Properties predicted by machine learning for real and hypothetical materials

At the ML-RPBE level, CaZr₂O₄ (130) (Cmcm) shows a DFT (RPBE) adsorption energy for N* of -1.71 eV.
At the ML-RPBE level, NiGe₂ (110) (Fm3̄m) shows a DFT (RPBE) adsorption energy for O* of 0.51 eV.
According to ML-r²SCAN, ScTi₁₂Ga₂₁N₃₂ (110) (Pm3̄m) has a r²SCAN adsorption energy of H₂O of -0.89 eV.
At the ML-RPBE level, CHKN₄O (100) (P2₁/c) shows a DFT (RPBE) adsorption energy for Cl* of 0.49 eV.
According to ML-RPBE, the (101) surface of SrMgIn2O5 (Pnnm) has a DFT (RPBE) adsorption energy for H* of -0.40 eV.
According to an ML model of the study of adsorption in HSE06+D4 (starting from r2SCAN's structures), the (101) surface of Cu2CdGe3S8 (C2) has an adsorption energy ΔE_O calculated with HSE06+D4 of 1.75 eV.
At the ML-r²SCAN level, the (131) surface of Ni2MnSe4 (C2/m) shows an energy of nitrogen adsorption with the regularized-restored SCAN (r²SCAN) functional of 1.81 eV.
According to ML-r²SCAN, Li₃YIn₄ (112) (I4̄m2) has a r²SCAN adsorption energy of H₂O of -0.96 eV.
According to ML-RPBE, the (100) surface of TlGaTe2 (I4/mcm) has a DFT (RPBE) adsorption energy for H* of 1.20 eV.
According to ML-RPBE, Be₇GeN₆ (131) (C222) has a DFT (RPBE) adsorption energy for H* of -0.29 eV.
At the ML-r²SCAN level, CsAu₃Ga₄ (100) (P4/mmm) shows an energy of nitrogen adsorption with the regularized-restored SCAN (r²SCAN) functional of 0.48 eV.
According to ML-RPBE, Ba₂Pd₄Sn₃Ge (114) (P4̄m2) has an adsorption energy of OH calculated with the RPBE functional of -0.69 eV.
At the ML model of the study of adsorption in HSE06 (starting from r2SCAN's structures) level, the (110) surface of Ag6ZnS8 (Fm-3m) shows a HSE06 adsorption energy of H of -0.66 eV.
At the ML model of the study of adsorption in HSE06 (starting from r2SCAN's structures) level, Y₄Si₂C (102) (I4/mmm) shows a HSE06 adsorption energy of O of -2.62 eV.
According to an ML model of the study of adsorption in HSE06 (starting from r2SCAN's structures), ordered HgSe₀.₂₅S₀.₇₅ (113) (P1̄) has a ΔE_ads(CO) at the HSE06 level of -0.11 eV.
According to ML-r²SCAN, ZrCuGa (101̄0) (P6̄m2) has an energy of carbon adsorption with the regularized-restored SCAN (r²SCAN) functional of 1.31 eV.